## Ba (110) on LiYF4 (112) (scheelite structure)
ML-r2SCAN+rVV10 with HSE06 band edges results
n-type Schottky barrier: 2.0 eV

## In2LiMg4Na3O24P6 in C2, no. 5
ML-DFT (r2SCAN) results
ion-clamped dielectric constant: 2.7